Neural-network predictions for known or invented materials.

We ran ML-HSE06 on Y3AcO6 (space group P-1) and found that its electronic permittivity is 3.6.